Estimated by a model fitted to DFT

Formula	Functional	Remark	Ideal work of separation [J/m2]
Sc(0001)/CoSi2(111) interface	surrogate r2SCAN+rVV10	this method has passed no lab check, and failed one on pairs that react	3.93
P63/mmc PtSn(10-10) on Fm-3m PbS(100)	surrogate r2SCAN+rVV10	this method failed a lab check: work of separation	0.93
Ga(010)/BeO(10−10) interface	surrogate r2SCAN+rVV10	this method failed a lab check: a work of adhesion's change between two substrates	0.37
SmRh(100) (Pm-3m) on HfO2(001) (P42/nmc)	surrogate r2SCAN+rVV10	this method failed a lab check: work of separation	2.35
Pna21 ZnCl2(010) on Fm-3m RbH(110)	surrogate r2SCAN+rVV10	-	1.05
Fm-3m Co(111) on R-3m Ca2AsI(0001)	surrogate r2SCAN+rVV10	this method failed a lab check: work of separation	0.47
Ge(110) (Fd-3m) on CaZrO3(001) (Pnma)	surrogate r2SCAN+rVV10	-	1.28
AuSn(0001) (P63/mmc) on TaN(100) (Fm-3m)	surrogate r2SCAN+rVV10	-	1.63
Fm-3m CaSe(100) on I4/m Ba2CaWO6(110)	surrogate r2SCAN+rVV10	-	1.19
AlInN2(100) (Pmc21) [wurtzite (11-20)] on Bi2OS2(001) (P4/nmm)	surrogate r2SCAN+rVV10	-	1.44
KAlF4(001) (P4/mbm) on ScTaO4(110) (P2/c)	surrogate r2SCAN+rVV10	-	0.44
I41/amd Sn(100) on I4/mmm TiGa3(001)	surrogate r2SCAN+rVV10	-	1.89
Th3P4(110) (I-43d) on MgSc2S4(110) (Fd-3m)	surrogate r2SCAN+rVV10	-	1.36
MoP(10-11) (P-6m2) on ZrSi(111) (Cmcm)	surrogate r2SCAN+rVV10	-	3.4
NbB2(10-11) (P6/mmm) on BiSe2(100) (C2/m)	surrogate r2SCAN+rVV10	this method failed a lab check: work of separation	1.35
ZrTe5(010) (Cmcm) on Ir(100) (Fm-3m)	surrogate r2SCAN+rVV10	-	1.96
P4/mmm TiAl(001) on Cmc21 WP2(111)	surrogate r2SCAN+rVV10	-	4.71
Pa-3 CoS2(100) on C2/c Bi2Se3O10(100)	surrogate r2SCAN+rVV10	this method failed a lab check: work of separation	0.33
R-3m Tl2O(0001) on P63/mmc K3Bi(10-10)	surrogate r2SCAN+rVV10	-	0.33
SrNbO3(010) (Pnma) on Co2FeSi(110) (Fm-3m)	surrogate r2SCAN+rVV10	-	2.6
Hf(0001) (P63/mmc) on Sn(101) (I41/amd)	surrogate r2SCAN+rVV10	-	2.96
Pm-3m TmMg(100) on I-42m Cu2CdGeTe4(001)	surrogate r2SCAN+rVV10	this method failed a lab check: work of separation	2.52
Pm-3m AuZn(111) on F-43m CuBr(110)	surrogate r2SCAN+rVV10	this method failed a lab check: work of separation	0.84
Sn(100)/SrVO3(110) interface	surrogate r2SCAN+rVV10	this method has passed no lab check, and failed one on pairs that react	0.62